Properties predicted by machine learning for real and hypothetical materials:

| formula | method | remark | work of separation W$_{sep}$ [J/m2] |
|---|---|---|---|
| AuCu3-type TmIn$_3$(110) on top of tetragonal ZrAl$_3$(001), coincidence cell 2 | ML-r²SCAN+rVV10 | this method failed a lab check | 2.21 |
| C2/m CuAl(11-2) on P42/mnm TiO2(100) | ML-r²SCAN+rVV10 | this method failed a lab check | 1.26 |
| cubic Ir(100) on top of cubic La$_2$Hf$_2$O$_7$(110) | ML-r²SCAN+rVV10 | this method failed a lab check | 1.15 |
| cubic LiBr(100) on top of delafossite PtCoO$_2$(0001) | ML-r²SCAN+rVV10 | this method failed a lab check | 1.70 |
| ilmenite-type CaSnO$_3$(01$\bar{1}$2) on top of tetragonal La$_2$O$_2$Te(102) | ML-r²SCAN+rVV10 | this method failed a lab check | 1.11 |
| orthorhombic CrB(111) on top of hcp Er(0001) | ML-r²SCAN+rVV10 | this method failed a lab check | 3.93 |
| orthorhombic PdSi(011) on top of cubic NaCl(100) | ML-r²SCAN+rVV10 | this method failed a lab check | 0.30 |
| TiO$_2$(101) [I4$_1$/amd] on top of tetragonal InBi(001) | ML-r²SCAN+rVV10 | this method failed a lab check | 0.32 |
| Cmm2 V2MoO8(010) on Pnma BaCl2(100) | ML-r²SCAN+rVV10 | this method failed a lab check | 0.71 |
| fluorite CaF$_2$(111) on top of hexagonal Ru(0001) | ML-r²SCAN+rVV10 | this method failed a lab check | 0.76 |
| I41/amd Mo2N(001) on P-6m2 WC(10-10), fit 2 | ML-r²SCAN+rVV10 | this method failed a lab check | 4.47 |
| Fddd TiSi2(111) on Imm2 Cu2SnTe3(101) | ML-r²SCAN+rVV10 | this method failed a lab check | 1.14 |
| CrB-type NiB(010) on top of ferroelectric orthorhombic ZrO$_2$(110) | ML-r²SCAN+rVV10 | this method failed a lab check | 1.33 |
| hexagonal Zn(0001) on top of tetragonal ZnF$_2$(101) | ML-r²SCAN+rVV10 | this method failed a lab check | 0.47 |
| tetragonal CoSn$_2$(101) on top of orthorhombic LaInO$_3$(100) | ML-r²SCAN+rVV10 | this method failed a lab check | 0.99 |
| P42/mmc PtS(101) on I-42d CuInSe2(110) | ML-r²SCAN+rVV10 | this method failed a lab check | 0.92 |
| P42/mnm Ti2N(110) on Pm-3m ScPd3(111) | ML-r²SCAN+rVV10 | this method failed a lab check | 3.86 |
| hexagonal Be(0001) on top of tetragonal Bi$_2$O$_2$Te(101) | ML-r²SCAN+rVV10 | this method failed a lab check | 0.86 |
| trigonal GeO$_2$(10$\bar{1}$0) on top of cubic Rb$_2$SnCl$_6$(111) | ML-r²SCAN+rVV10 | this method failed a lab check | 0.54 |
| Fm-3m LiI(100) on F-43m BP(100) | ML-r²SCAN+rVV10 | this method failed a lab check | 0.42 |
| cubic KCl(100) on top of orthorhombic AlTaO$_4$(010) | ML-r²SCAN+rVV10 | this method failed a lab check | 0.60 |
| trigonal SrMg$_2$As$_2$(0001) on top of hexagonal perovskite Ba$_5$Ta$_4$O$_{15}$(0001) | ML-r²SCAN+rVV10 | this method failed a lab check | 0.79 |
| cubic CuBr(110) on top of monoclinic BiVO$_4$(010) | ML-r²SCAN+rVV10 | this method failed a lab check | 0.41 |
| CsCl-type NdHg(110) on top of cubic Co$_2$MnSi(110) | ML-r²SCAN+rVV10 | this method failed a lab check | 2.72 |
| tetragonal Nb$_3$Si(100) on top of chalcopyrite CuInTe$_2$(110) | ML-r²SCAN+rVV10 | this method failed a lab check | 2.25 |
| fcc Ag(111) on top of RhN(0001) [P6$_3$/mmc] | ML-r²SCAN+rVV10 | this method failed a lab check | 2.80 |
| P4132 Ta3Al2C(110) on R-3m RbLuO2(10-14) | ML-r²SCAN+rVV10 | this method failed a lab check | 1.56 |
| orthorhombic Si$_2$N$_2$O(110) on top of hexagonal Pd$_2$Ge(10$\bar{1}$0) | ML-r²SCAN+rVV10 | this method failed a lab check | 1.90 |
| fcc Ni(100) on top of orthorhombic Cr$_3$C$_2$(001) | ML-r²SCAN+rVV10 | this method failed a lab check | 5.31 |
| cubic ScPd$_3$(100) on top of bcc W(110) | ML-r²SCAN+rVV10 | this method failed a lab check | 4.54 |
| C2/c Bi2Se3O10(100) on P63mc BeO(11-20) | ML-r²SCAN+rVV10 | this method failed a lab check | 0.49 |
| trigonal BaSb$_2$O$_6$(10$\bar{1}$1) on top of tetragonal InGaSb$_2$(100) [zincblende (110)] | ML-r²SCAN+rVV10 | this method failed a lab check | 0.78 |